Neural-network predictions for possibly hypothetical materials (not first-principles results)

Formula, Method, Remark, Valence offset (film less substrate) [eV]
P21/m TiS3(001) on Pnma YAlO3(110), ML-r²SCAN+rVV10 with HSE06 band edges, -, 1.4
P63/m Si3N4(10-10) on F-43m InP(110), ML-r²SCAN+rVV10 with HSE06 band edges, -, -1.2
SrCO3 (001)/BaTe (100) heterojunction, ML-r²SCAN+rVV10 with HSE06 band edges, -, -2.8
"MgGeN2 (010)/SrSiO3 (100) heterojunction, lattice match 2", ML-r²SCAN+rVV10 with HSE06 band edges, -, 1.7
P-4m2 Si3Ge(110) [diamond structure (100)] on Fm-3m Mg2Si(111), ML-r²SCAN+rVV10 with HSE06 band edges, -, 0.0
BaMg2P2 (0001)/SiO2 (101) [P41212] heterojunction, ML-r²SCAN+rVV10 with HSE06 band edges, -, 3.9
triclinic HfZrO4 (001) [baddeleyite (001)]/InS (101) heterojunction, ML-r²SCAN+rVV10 with HSE06 band edges, -, -2.5
ZnGeP2 (100)/BaSnO3 (110) heterojunction, ML-r²SCAN+rVV10 with HSE06 band edges, -, 2.6
ZrGeO4 (001)/AgBr (111) heterojunction, ML-r²SCAN+rVV10 with HSE06 band edges, -, -2.7
P-3m1 HfSe2(0001) on P63/mmc Mg3BN3(10-10), ML-r²SCAN+rVV10 with HSE06 band edges, -, -0.2
ScPdSb (100)/Zn2SnO4 (101) [spinel (111)] heterojunction, ML-r²SCAN+rVV10 with HSE06 band edges, -, 3.2
Ag2ZnSnS4 (001)/Cu2WS4 (001) heterojunction, ML-r²SCAN+rVV10 with HSE06 band edges, -, 1.1
SrS (100)/InP (111)B heterojunction, ML-r²SCAN+rVV10 with HSE06 band edges, -, -1.2
SiO2 (101) [I-42d]/InGaZnO4 (11-20) heterojunction, ML-r²SCAN+rVV10 with HSE06 band edges, -, -1.2
Fm-3m BaF2(110) on P21/m HfSe3(001), ML-r²SCAN+rVV10 with HSE06 band edges, -, -2.7
Si2N2O (110)/WO3 (001) heterojunction, ML-r²SCAN+rVV10 with HSE06 band edges, -, 1.1
BaS (100)/hexagonal CdSe (0001)A heterojunction, ML-r²SCAN+rVV10 with HSE06 band edges, -, -0.6
P4/nmm BiOI(001) on Fm-3m LiCl(100), ML-r²SCAN+rVV10 with HSE06 band edges, -, 1.0
Rb2HgO2 (001)/AlInN2 (100) [wurtzite (11-20)] heterojunction, ML-r²SCAN+rVV10 with HSE06 band edges, -, -1.6
P-4m2 InGaAs2(001) [zincblende (100)] on Fm-3m BaS(100), ML-r²SCAN+rVV10 with HSE06 band edges, -, 1.9
Sr2Ge (001)/SiGe (110) heterojunction, ML-r²SCAN+rVV10 with HSE06 band edges, -, -0.1
InGaSb2 (100) [zincblende (110)]/trigonal SiO2 (10-10) heterojunction, ML-r²SCAN+rVV10 with HSE06 band edges, -, 4.1
ZnGeN2 (010)/ZrGeTe4 (010) heterojunction, ML-r²SCAN+rVV10 with HSE06 band edges, -, -1.7
BeO2H2 (001)/BaZrN2 (001) heterojunction, ML-r²SCAN+rVV10 with HSE06 band edges, -, -4.6
NdRhO3 (100)/GaAs (110) heterojunction, ML-r²SCAN+rVV10 with HSE06 band edges, 4f levels left out, -1.0
PdSe (110)/Si (110) heterojunction, ML-r²SCAN+rVV10 with HSE06 band edges, -, -0.3
MgSc2S4 (100)/LaN (100) heterojunction, ML-r²SCAN+rVV10 with HSE06 band edges, -, -1.6
InGaO3 (0001)/Ba2ZnSb2 (010) heterojunction, ML-r²SCAN+rVV10 with HSE06 band edges, -, -3.7
Ca2GeO4 (100)/SiB3 (100) heterojunction, ML-r²SCAN+rVV10 with HSE06 band edges, -, -3.1
Fm-3m BaS(100) on I4/mmm Ba4As2O(001), ML-r²SCAN+rVV10 with HSE06 band edges, -, -1.7
Ba4As2O (001)/Ca2ZnN2 (001) heterojunction, ML-r²SCAN+rVV10 with HSE06 band edges, -, 0.2
SrSb2O6 (10-12)/BeO (11-20) heterojunction, ML-r²SCAN+rVV10 with HSE06 band edges, -, -0.4